Estimated by a model fitted to DFT

At the estimated HSE06 level, the first-neighbour pair formed by S occupying one O site and the Cl_O substitutional defect in monoclinic ZrO2 shows a binding energy of the pair in charge state +3 of 0.27 eV.
At the estimated DFT-HSE06 level, a B dopant on a Hf site complexed with interstitial vanadium in monoclinic hafnium(IV) oxide shows a binding energy Eb (positive means attraction) for B_Hf[-2] + vanadium_i[-1] ⇌ (B_Hf–vanadium_i)[-3] of 1.65 eV.